Values estimated by a neural network for known or invented materials

ML-r²SCAN+rVV10 gives Ba₃SeS₂ [Immm] a hole effective mass of 0.86 mₑ.
ML-r²SCAN predicts that LiBaPuS3 [Cmcm] has a hole effective mass of 2.54 mₑ.
ML-r²SCAN predicts that Mg₄Si₇O₁₈ [Cccm] has a hole effective mass of 7.3 mₑ.
ML-r²SCAN+U predicts that Ca2CeMoO6 [P43212] has a hole effective mass of 12.9 mₑ.
ML-r²SCAN+rVV10 predicts that BiSbSeBr [R3̄m] has a hole effective mass of 0.67 mₑ.
ML-r²SCAN+U predicts that the sodium cobalt gallium oxide Na₂CoGa₂O₆ [C2/m] has a hole effective mass of 3.07 mₑ.
ML-r²SCAN+rVV10, averaged at 300 K gives H₁₅C₈N₈O₄F [C2] a ⟨m_h*⟩ of 8.7 mₑ.
ML-r²SCAN gives Rb₃TmSi₂O₇ [Pm] a hole effective mass of 5.5 mₑ.